PdAgRbSe$_{2}$ (C2/c), at 300 K; ML-r2SCAN+rVV10; lattice thermal conductivity 0.87 W/(m K)
Ag$_{2}$SiS$_{3}$ (Cc), at 300 K; ML-r2SCAN+rVV10; lattice thermal conductivity 0.45 W/(m K)
MnSnP$_{2}$O$_{8}$ (P2$_{1}$/m), at 300 K; ML-r2SCAN+U; lattice thermal conductivity 5.4 W/(m K)
lithium chloride (LiCl) (Fm-3m), at 300 K; ML-r2SCAN; lattice thermal conductivity 4.2 W/(m K)
Ga$_{2}$Si$_{2}$O$_{7}$ (C2/c), at 300 K; ML-r2SCAN; lattice thermal conductivity 12.2 W/(m K)
CuMnCs$_{4}$ClO$_{14}$ (P-1), at 300 K; ML-r2SCAN+U; lattice thermal conductivity 0.76 W/(m K)
V$_{3}$O$_{7}$F (P-3), at 300 K; ML-r2SCAN; lattice thermal conductivity 4.2 W/(m K)
FeBaS$_{4}$O$_{10}$ (P2$_{1}$2$_{1}$2), at 300 K; ML-r2SCAN+U; lattice thermal conductivity 0.92 W/(m K)